Learned estimates of DFT results for possibly hypothetical materials

Compound	Symmetry	Theory	Hole mass (in the ab plane) [m_e]
hexagonal In2Ga3Te3Se4	P63mc	ML-r2SCAN+rVV10	1.59
tetragonal Sr5Sb2OS	P4/mmm	ML-r2SCAN+rVV10	0.278
K2ZnCoF6	P4/mmm	ML-r2SCAN+U	12.7
tetragonal Cs3Mn2F7	I4/mmm	ML-r2SCAN+U	27.1
tetragonal iron diindium tetraselenide	I-4	ML-r2SCAN	5.4
rhombohedral RaBi2Sb2O7	R32	ML-r2SCAN	1.68
tetragonal CsRbTi2O4	I-4m2	ML-r2SCAN+U	2.30
La2ZrN2S2	I4/mmm	ML-r2SCAN	0.313
trigonal AcCrMoO6	P312	ML-r2SCAN+U	3.7
rhombohedral Nb3Sb(CrO4)6	R-3m	ML-r2SCAN	9.0
rhombohedral caesium hexafluorophosphate	R-3m	ML-r2SCAN	9.3
Fr12Al3GaF24	P321	ML-r2SCAN	20.8